A fitted model's guesses for possibly hypothetical materials (not calculations):

SeAg5 (P-62m) by ML-r2SCAN -> interband imaginary permittivity ε″ at 3 eV 10.3
Y3In3Sn3Pt6Au2 (Amm2) by ML-r2SCAN -> interband imaginary permittivity ε″ at 3 eV 12.2
MgHfAgAu (F-43m, #216) by ML-r2SCAN -> interband imaginary permittivity ε″ at 3 eV 9.7
Li7Mg (P-6m2) by ML-r2SCAN -> interband imaginary permittivity ε″ at 3 eV 1.01
CuAuCo2 (I-4m2) by ML-r2SCAN -> interband imaginary permittivity ε″ at 3 eV 11.1
Ti5Sn2P2 (Cmce, #64) by ML-r2SCAN -> interband imaginary permittivity ε″ at 3 eV 14.1
GaPt5Mn2 (Pm-3m) by ML-r2SCAN -> interband imaginary permittivity ε″ at 3 eV 17.4
Ca4Sc5Zn4Cu6 (R-3m, #166) by ML-r2SCAN -> interband imaginary permittivity ε″ at 3 eV 6.87
Hf4N (Cmmm, #65) by ML-r2SCAN -> interband imaginary permittivity ε″ at 3 eV 13.5
CaNiCuAl (F-43m, #216) by ML-r2SCAN -> interband imaginary permittivity ε″ at 3 eV 6.47
Lu3BiO4 (R-3m, #166) by ML-r2SCAN -> interband imaginary permittivity ε″ at 3 eV 1.73
Zr2WCu (Amm2, #38) by ML-r2SCAN -> interband imaginary permittivity ε″ at 3 eV 16.4
Ti2CoB2 (P4/mbm, #127) by ML-r2SCAN -> interband imaginary permittivity ε″ at 3 eV 19.8
Zn2OCu (Cmmm, #65) by ML-r2SCAN -> interband imaginary permittivity ε″ at 3 eV 7.60
CaCuZn2 (Cmc21, #36) by ML-r2SCAN -> interband imaginary permittivity ε″ at 3 eV 8.4
Ca3Pd2Au (Cmmm, #65) by ML-r2SCAN -> interband imaginary permittivity ε″ at 3 eV 4.60